Estimates for ideal, clean interfaces

cubic cobalt disilicide (110)/pyrochlore gadolinium titanate (110) junction
functional: estimated r2SCAN+rVV10
remark: this method failed a lab check: work of separation
work of separation per unit area: 1.08 J/m2

R-3m Bi2Se3(0001) on P21/m HfS3(001)
functional: estimated r2SCAN+rVV10
work of separation per unit area: 0.27 J/m2

orthorhombic vanadium monoboride (001)/rhombohedral Sb$_2$TeSe$_2$(0001) junction
functional: estimated r2SCAN+rVV10
remark: this method failed a lab check: work of separation
work of separation per unit area: 1.41 J/m2

monoclinic tantalum triselenide (001)/cubic Mo$_3$Ga(110) junction
functional: estimated r2SCAN+rVV10
work of separation per unit area: 2.55 J/m2